Neural-network predictions for possibly hypothetical materials (not first-principles results)

Calculations on K3Y3CeS8 (space group R-3m) with ML-r2SCAN+SOC yield a r2SCAN band gap with spin-orbit coupling of 1.4 eV. Calculations on CsZnAsTe3 (space group P2_1/m) with ML-r2SCAN+SOC yield a r2SCAN band gap with spin-orbit coupling of 0.9 eV. With ML-r2SCAN+SOC, we obtain for LiBiPdS3 (space group P2_12_12_1) a r2SCAN band gap with spin-orbit coupling of 0.8 eV. Calculations on C20Cl10O2 (space group C2/c) with ML-r2SCAN+SOC yield a r2SCAN band gap with spin-orbit coupling of 1.2 eV. With ML-r2SCAN+SOC, we obtain for Li2BaMg(AsO4)2 (space group P-3) a r2SCAN band gap with spin-orbit coupling of 4.9 eV. With ML-r2SCAN+SOC, we obtain for KTl2InCl6 (space group R-3) a r2SCAN band gap with spin-orbit coupling of 4.1 eV. Calculations on Ba3RaAgSb3 (space group Cmc2_1) with ML-r2SCAN+SOC yield a r2SCAN band gap with spin-orbit coupling of 0.6 eV. With ML-r2SCAN+SOC, we obtain for BiTa8V7O40 (space group Cm) a r2SCAN band gap with spin-orbit coupling of 2.3 eV. Calculations on Li2Ca3MgSi2Ge3N10 (space group P-1) with ML-r2SCAN+SOC yield a r2SCAN band gap with spin-orbit coupling of 3.6 eV. With ML-r2SCAN+SOC, we obtain for YPb2F9 (space group C2/c) a r2SCAN band gap with spin-orbit coupling of 2.5 eV. With ML-r2SCAN+SOC, we obtain for Li4SI2 (space group I4/mmm) a r2SCAN band gap with spin-orbit coupling of 4.1 eV. With ML-r2SCAN+SOC, we obtain for SrPr2Sc2O7 (space group R3) (remark: 4f levels left out) a r2SCAN band gap with spin-orbit coupling of 4.5 eV.